ML-r²SCAN predicts that TiPtMn2Zn (space group P21/m, no. 11) has an Im ε_inter at ħω = 3 eV of 16.6.
ML-r²SCAN predicts that Zr2Ni6Rh (space group C2/m, no. 12) has an Im ε_inter at ħω = 3 eV of 16.5.
ML-r²SCAN predicts that Nb4SiSe8 (space group F-43m, no. 216) has an Im ε_inter at ħω = 3 eV of 8.9.
ML-r²SCAN gives Mg2PdZn3 (space group P63/mmc, no. 194) an Im ε_inter at ħω = 3 eV of 10.0.
ML-r²SCAN gives ErGaSn (space group P-62m, no. 189) an Im ε_inter at ħω = 3 eV of 19.7.
ML-r²SCAN predicts that AlNi5S8 (space group C2/m) has an Im ε_inter at ħω = 3 eV of 8.6.
ML-r²SCAN predicts that CoNi3 (space group Pm-3m, no. 221) has an Im ε_inter at ħω = 3 eV of 12.3.
ML-r²SCAN predicts that Cu3SnPt3Au2 (space group P4mm) has an Im ε_inter at ħω = 3 eV of 10.3.
ML-r²SCAN predicts that Hf3VCo12 (space group P4/mmm, no. 123) has an Im ε_inter at ħω = 3 eV of 22.9.
ML-r²SCAN gives ordered ZrGe0.5Sn0.5 (space group P4/mmm, no. 123) an Im ε_inter at ħω = 3 eV of 15.4.
ML-r²SCAN predicts that Y3IrPt2AlSb2 (space group Amm2, no. 38) has an Im ε_inter at ħω = 3 eV of 14.8.
ML-r²SCAN gives Ba4CaTa3N6 (space group Im-3m, no. 229) an Im ε_inter at ħω = 3 eV of 4.26.
ML-r²SCAN predicts that Sr4TbIn5 (space group P-3m1, no. 164) has an Im ε_inter at ħω = 3 eV of 6.74.
ML-r²SCAN gives Sc2BiS (space group R3m, no. 160) an Im ε_inter at ħω = 3 eV of 10.9.
ML-r²SCAN gives AgGa6Rh12 (space group R-3) an Im ε_inter at ħω = 3 eV of 12.3.
ML-r²SCAN gives Hf2RuGa (space group P4/mmm, no. 123) an Im ε_inter at ħω = 3 eV of 17.4.